Estimated by a model fitted to DFT

We ran estimated r2SCAN+rVV10 on cubic La(110) on top of hexagonal LaCu₂(101̄1) and found that its work of separation is 1.96 J/m^2.

We ran estimated r2SCAN+rVV10 on γ-Ni(111) on top of CsCl-type TiTc(100) and found that its work of separation is 4.59 J/m^2.

We ran estimated r2SCAN+rVV10 on orthorhombic ThS₂(100) on top of cubic PbSe(100) and found that its work of separation is 0.32 J/m^2.

We ran estimated r2SCAN+rVV10 on Cu3Au-type NbIr₃(110) on top of PuBr3-type DyCl₃(010) (remark: this method failed a lab check: work of separation) and found that its work of separation is 1.05 J/m^2.